Properties predicted by machine learning for materials that may not exist (not simulated directly)

Within an ML model of a dielectric-dependent hybrid + SOC, β-Al0.75In0.5Ga0.75O3/β-Al0.25In0.5Ga1.25O3 on β-Ga2O3(010) (remark: this method failed a lab check) is found to have a barrier height for holes going from β-Al0.75In0.5Ga0.75O3 to β-Al0.25In0.5Ga1.25O3 of -0.1 eV.
Vacancy-mediated scandium self-diffusion in PrAu2Sc2 (P4/nmm) (path: the easiest) was studied in ML-r²SCAN on a learned potential's paths, where its Em equals 1.0 eV.
the Be4ScSbO8 (2 0 1) surface (Cmmm) was studied in ML-r2SCAN, where its E_vac − E_VBM equals 6.9 eV.
t-ZrO2(001) contacted by LaMg(100) was studied in ML-r²SCAN+rVV10 with HSE06 band edges (remark: this method failed a lab check), where its n-type barrier height equals 0.8 eV.
Within ML-HSE06, BePtBr6 (C222_1) is found to have an estimated band gap Eg of 2.3 eV.
tungsten containing dissolved manganese at 700 kelvin was studied in ML-r2SCAN, where its grain-boundary segregation free energy ΔG_seg equals -0.6 eV.
Within ML-r²SCAN+rVV10, the (20-1) surface of MnTa2Te6 (C2/m) is found to have a surface formation energy of 0.2 J/m2.
Within ML-r²SCAN+rVV10, Na2SnTe2 (Ibam) is found to have an effective mass (holes) of 0.7 mₑ.
Li2Mg2Be2Co3Si7 (P6_3/mcm) was studied in ML-r2SCAN, where its ΔEf equals -0.2 eV per atom.
Within ML-r2SCAN, the Pd5B2/AlN(10-10) metal-semiconductor junction is found to have a specific interfacial energy of 1.9 J/m2.
Within ML-r2SCAN, Ni9Al6Si10 (R3m) is found to have a modulus of rigidity of 83 GPa.
Within ML-r²SCAN and r²SCAN+rVV10, NaAl2(OH)6Cl (P6_3/mcm) is found to have an εs of 6.1.
the NdSbO4 (1 0 0) surface (P2_1/c) was studied in an ML model of the study of adsorption in HSE06 (starting from r²SCAN's structures), where its HSE06 adsorption energy of OH equals 2.1 eV.
Within ML-HSE06, MnS2 (Pa-3) is found to have an estimated band gap Eg of 2.2 eV.
Mn3Co8Pd (P-3m1) was studied in ML-r2SCAN, where its modulus of rigidity equals 83 GPa.
Ta(100) grown on BaO2H2(001) was studied in ML-r²SCAN+rVV10 (remark: this method failed a lab check), where its separation work equals 1.2 J/m2.
the BaMgGa2Sn (1 0 0) surface (Cmmm) was studied in ML-r2SCAN, where its work function equals 3.5 eV.
the RbSr6O6H (1 0 0) surface (P2_1/c) was studied in ML-PBEsol, where its E_vac − E_VBM equals 3.0 eV.
Within ML-HSE06, Ti2Zn14InGa5O27 (Pnma) is found to have an optical permittivity ε_opt of 3.9.
Within ML-HSE06, lithium at the zinc position in ZnSe (F-43m) (remark: further charges may be stable) is found to have a (1−/0) charge transition level above the VBM of 0.1 eV.
FePd9In2 (P4/mmm) was studied in ML-HSE06, where its estimated band gap Eg equals 0.0 eV.
Within ML-r2SCAN, the La2GeAs (0 1 0) surface (Cmcm) is found to have a surface formation energy of 0.7 J/m2.
amorphous Si0.74Sc0.14Ti0.12O1.43N0.33 was studied in an ML model of a learned potential, where its mass density equals 2.7 g cm⁻³.
ordered Cs0.6Li0.4Cl (Imm2) was studied in ML-r²SCAN+rVV10, where its effective mass (holes) equals 4 mₑ.